All results below come from a machine-learned surrogate that estimates what the named method would give; none is a calculation or measurement. Some random noise has been added.

The bulk-to-interface segregation energy that surrogate DFT (r2SCAN) assigns to substitutional Mg at the plane of contact between Mo3Si and Ge(001) (remark: an idealized interface) is -2.2 eV.
Result for interstitial Pt at the interface of NiSb on Si(001) (remark: an idealized interface), surrogate DFT (r2SCAN) level, dopant segregation energy: -2.3 eV.
Q: What is the surrogate DFT (r2SCAN) segregation energy (final minus initial energy as the dopant leaves the semiconductor interior for the best interface site) for a single Mo interstitial sitting between the alpha-FeSi2 film and the Si(001) surface (remark: an idealized interface)? A: about -2.1 eV.
With exchange and correlation described by surrogate DFT (r2SCAN), the solute segregation energy (energy with the dopant at its preferred interface site less that with it in the semiconductor) for the ZrPt3 (relaxed from COD 1522858)/Si(111) interface with a single Ti interstitial (remark: an idealized interface) is -2.09 eV.
The surrogate DFT (r2SCAN) value of the segregation energy (minimum dopant energy over interface sites minus its energy within the semiconductor) for an extra W atom between lattice sites located at the Si(110)/VN boundary (remark: an idealized interface) is about -0.99 eV.
For Se occupying one Si site at an interface site in the a-Zr0.9Al0.1O1.95/Si(001) stack (remark: an idealized interface; a learned potential made the glass), surrogate DFT (r2SCAN) gives the segregation energy (negative when the best interface site is more stable than a site inside the semiconductor) as -1.49 eV.
In this work, the segregation energy (best interface site versus semiconductor bulk, negative values favour pile-up) for interstitial Co where Al meets Si(110) (remark: an idealized interface) at the surrogate DFT (r2SCAN) level is -2.5 eV.
